ML-r2SCAN meta-GGA gives La₄O₄S₃ (Amm2) an ionic contribution to the dielectric constant of 11.8.

ML-r2SCAN meta-GGA gives Cd2TiSiP4 (P-1) an ionic contribution to the dielectric constant of 4.29.

ML-r2SCAN meta-GGA predicts that Li₂UTeO₇ (Ama2) has an ionic contribution to the dielectric constant of 9.7.

ML-r2SCAN meta-GGA predicts that ErBi₂O₄Br (P4/mmm) has an ionic contribution to the dielectric constant of 18.6.

ML-r2SCAN meta-GGA predicts that MgWO₄ (P1̄) has an ionic contribution to the dielectric constant of 4.26.

ML-r2SCAN and r2SCAN+rVV10 gives BaYAgTe₂Se (Cmcm) an ionic contribution to the dielectric constant of 7.6.

ML-r2SCAN meta-GGA gives RaF₂ (Pnma) an ionic contribution to the dielectric constant of 8.2.

ML-r2SCAN and r2SCAN+rVV10 gives Ga2AsSe4 (P4/nnc) an ionic contribution to the dielectric constant of 13.0.

ML-r2SCAN meta-GGA gives ThSn2F12 (C2/m) an ionic contribution to the dielectric constant of 5.1.

ML-r2SCAN meta-GGA gives Sr6HoSc(BO3)6 (R-3) an ionic contribution to the dielectric constant of 8.2.

ML-r2SCAN and r2SCAN+rVV10 predicts that Cs₂O (Pnma) has an ionic contribution to the dielectric constant of 8.4.

ML-r2SCAN+U and HSE06 predicts that MgSc₂MoO₆ (P1) has an ionic contribution to the dielectric constant of 12.0.

ML-PBEsol+U predicts that TiAs2O4 (Fd-3m) has an ionic contribution to the dielectric constant of 11.6.

ML-r2SCAN and HSE06 predicts that CuF₄ (Fdd2) has an ionic contribution to the dielectric constant of 1.79.

ML-r2SCAN meta-GGA predicts that Pr₄O₄(PO₄)Br (Pmn2₁) has an ionic contribution to the dielectric constant of 12.9.

ML-r2SCAN and r2SCAN+rVV10 gives Ga₂SiTe (I4̄2d) an ionic contribution to the dielectric constant of 2.08.